Output of a DFT surrogate for possibly hypothetical materials:

Calculations on 56.2Ga₂O₃-43.8SnO₂ glass (mol%) with ML-r2SCAN+rVV10 (remark: a learned potential made the glass) yield a mass density of 5.8 g/cm3.
Calculations on 68Ga₂O₃-32P₂O₅ glass (mol%) with ML-r2SCAN+rVV10 (remark: a learned potential made the glass) yield a mass density of 4.0 g/cm3.
Calculations on 59.8HfO₂-31.5MgO-8.7Lu₂O₃ glass (mol%) with ML-r2SCAN+rVV10 (remark: a learned potential made the glass) yield a mass density of 8.1 g/cm3.
Calculations on Ge₅₂As₁₇Se₁₆Te₁₅ glass with ML-r2SCAN+rVV10 (remark: a learned potential made the glass) yield a mass density of 5.1 g/cm3.
Calculations on amorphous Hf60Si32Ta8 oxide with ML-r2SCAN+rVV10 (remark: a learned potential made the glass) yield a mass density of 6.9 g/cm3.
With ML-r²SCAN, we obtain for amorphous Co81P7C12 (remark: a learned potential made the glass) a mass density of 8.3 g/cm3.
Calculations on Ti₄₆Y₄₂Al₁₂ glass with ML-r²SCAN (remark: a learned potential made the glass) yield a mass density of 4.3 g/cm3.
With ML-r2SCAN+rVV10, we obtain for amorphous Al64Si15Lu14Ba7 oxide (remark: a learned potential made the glass) a mass density of 4.1 g/cm3.
Calculations on amorphous Ge43Si18Se39 with ML-r2SCAN+rVV10 (remark: a learned potential made the glass) yield a mass density of 4.3 g/cm3.
With ML-r2SCAN+rVV10, we obtain for amorphous Co95Hf5 oxide (remark: a learned potential made the glass) a mass density of 6.0 g/cm3.
Calculations on Si₃₀La₇Ta₆₃ glass with ML-r2SCAN+rVV10 (remark: a learned potential made the glass) yield a mass density of 12.2 g/cm3.
With ML-r2SCAN+rVV10, we obtain for 48.6SrO-35.8ZrO₂-15.6B₂O₃ glass (mol%) (remark: a learned potential made the glass) a mass density of 4.3 g/cm3.